Machine-learning estimates, not calculations

## Pnma Co2Si(101) on I41/a HfGeO4(103)
ML-r²SCAN+rVV10 results
remark: this method failed a lab check: work of separation
work of separation W_sep: 2.19 J/m²

## L12 Ni3Si(111)/cubic InP(100)
ML-r²SCAN+rVV10 results
remark: this method failed a lab check: work of separation
work of separation W_sep: 2.63 J/m²

## P63/mmc Nb2AlC(0001) on Pm-3m TmTl(110)
ML-r²SCAN+rVV10 results
work of separation W_sep: 3.15 J/m²

## LaOCl(001)–Sb(0001) interface
ML-r²SCAN+rVV10 results
remark: this method failed a lab check: a work of adhesion's change between two substrates
work of separation W_sep: 0.28 J/m²

## orthorhombic ZrSi(111)/orthorhombic Ni3B(010)
ML-r²SCAN+rVV10 results
work of separation W_sep: 4.27 J/m²

## Zr-terminated SrZrO3(010)–Sc(0001) interface
ML-r²SCAN+rVV10 results
remark: this method failed a lab check: a work of adhesion's change between two substrates
work of separation W_sep: 1.85 J/m²

## cubic RbCaF3(100)/rock-salt LiF(100)
ML-r²SCAN+rVV10 results
work of separation W_sep: 0.45 J/m²

## cubic SrHg(111)/tetragonal CuAlSe2(103)
ML-r²SCAN+rVV10 results
remark: this method failed a lab check: work of separation
work of separation W_sep: 1.58 J/m²

## Zr(0001) on MgSiN2(100) (β-NaFeO2 structure)
ML-r²SCAN+rVV10 results
remark: this method failed its lab check
work of separation W_sep: 2.75 J/m²

## Fm-3m ZrN(100) on P63/mmc VP(10-10)
ML-r²SCAN+rVV10 results
work of separation W_sep: 2.11 J/m²

## tetragonal ZrS(001)/orthorhombic Cu2GeTe3(121)
ML-r²SCAN+rVV10 results
work of separation W_sep: 0.7 J/m²

## ZnWO4(010)–Ti(0001) interface
ML-r²SCAN+rVV10 results
remark: this method failed a lab check: a work of adhesion's change between two substrates
work of separation W_sep: 3.62 J/m²

## P-3m1 La2O3(0001) on R-3m KLuS2(0001)
ML-r²SCAN+rVV10 results
work of separation W_sep: 0.29 J/m²

## tetragonal BaMoO4(112)/orthorhombic antiperovskite Ba3GeO(010)
ML-r²SCAN+rVV10 results
work of separation W_sep: 0.93 J/m²

## P-6m2 GaSe(0001) on R-3 Y6WO12(10-11)
ML-r²SCAN+rVV10 results
work of separation W_sep: 0.33 J/m²

## tetragonal TiSb2(101)/rhombohedral RbDyO2(0001)
ML-r²SCAN+rVV10 results
remark: this method failed a lab check: work of separation
work of separation W_sep: 0.32 J/m²

## Fm-3m ZrC(100) on Fm-3m LaH2(110)
ML-r²SCAN+rVV10 results
work of separation W_sep: 1.32 J/m²

## tetragonal Mn2Au(001)/tetragonal HfO2(001)
ML-r²SCAN+rVV10 results
remark: this method failed a lab check: work of separation
work of separation W_sep: 1.56 J/m²

## Fm-3m PbS(100) on R-3c IrF3(10-11)
ML-r²SCAN+rVV10 results
work of separation W_sep: 1.68 J/m²

## rhombohedral RbNdS2(10-14)/monoclinic BaBiO3(111)
ML-r²SCAN+rVV10 results
work of separation W_sep: 1.05 J/m²

## P4/nmm ZrSiSe(001) on C2/c V2Se9(110)
ML-r²SCAN+rVV10 results
remark: this method failed a lab check: work of separation
work of separation W_sep: 0.24 J/m²

## polar orthorhombic hafnia-structured ZrO2(210)–Sc(0001) interface
ML-r²SCAN+rVV10 results
remark: this method failed a lab check: a work of adhesion's change between two substrates
work of separation W_sep: 2.19 J/m²

## Fm-3m Ag(111) on P63mc CuI(0001)B
ML-r²SCAN+rVV10 results
remark: this method failed a lab check: work of separation
work of separation W_sep: 0.37 J/m²

## I4/mmm Cs2HgO2(001) on Pnnm OsP2(101)
ML-r²SCAN+rVV10 results
work of separation W_sep: 0.63 J/m²

## P63/mmc NiSb(10-10) on I4/mmm TaNi2(001)
ML-r²SCAN+rVV10 results
work of separation W_sep: 2.81 J/m²

## Pm-3m BaSnO3(110) on Fd-3m Y2Ti2O7(110)
ML-r²SCAN+rVV10 results
work of separation W_sep: 1.24 J/m²

## Pm-3m ZrIr3(111) on R3m MoS2(0001)
ML-r²SCAN+rVV10 results
remark: this method failed a lab check: work of separation
work of separation W_sep: 1.86 J/m²

## cubic ScAl3(100)/orthorhombic KAuO2(010)
ML-r²SCAN+rVV10 results
remark: this method failed a lab check: work of separation
work of separation W_sep: 0.26 J/m²

## trigonal BaMg2Bi2(0001)/α-Cr2O3(0001)
ML-r²SCAN+rVV10 results
work of separation W_sep: 2.51 J/m²

## Y-terminated YB2(11−21)–Ag(111) interface
ML-r²SCAN+rVV10 results
remark: this method has passed no lab check, and failed one on pairs that react
work of separation W_sep: 1.65 J/m²

## Pnnm NiSb2(010) on P63mc AlN(10-10)
ML-r²SCAN+rVV10 results
remark: this method failed a lab check: work of separation
work of separation W_sep: 1.17 J/m²

## L12 VIr3(100)/cubic CaO(100)
ML-r²SCAN+rVV10 results
remark: this method failed a lab check: work of separation
work of separation W_sep: 1.42 J/m²